ML-r2SCAN predicts that a dilute Ge solute in Cu (space group Fm-3m) has a solution energy relative to the elemental solute of 0.05 eV. ML-r2SCAN predicts that Pd as a dilute alloying solute in Al (space group P63/mmc, #194) has a solution energy relative to the elemental solute of -1.43 eV. ML-r2SCAN predicts that As as a dilute alloying solute in Sn (space group I41/amd, #141) has a solution energy relative to the elemental solute of 0.23 eV. ML-r2SCAN gives Hf as a dilute alloying solute in Ag (space group P63/mmc, #194) a solution energy relative to the elemental solute of 0.69 eV. ML-r2SCAN predicts that Mo as a dilute alloying solute in Rh has a solution energy relative to the elemental solute of -1.04 eV. ML-r2SCAN predicts that As as a dilute alloying solute in Fe (space group Im-3m, #229) has a solution energy relative to the elemental solute of 0.08 eV. ML-r2SCAN predicts that Al as a dilute alloying solute in Ga (space group P6/mmm, #191) has a solution energy relative to the elemental solute of 0.29 eV. ML-r2SCAN gives a dilute Nb solute in Pt (space group P63/mmc) a solution energy relative to the elemental solute of -3.39 eV. ML-r2SCAN gives P as a dilute alloying solute in Nb a solution energy relative to the elemental solute of -1.41 eV. ML-r2SCAN gives Hf as a dilute alloying solute in Ca (space group Im-3m, #229) a solution energy relative to the elemental solute of 1.29 eV.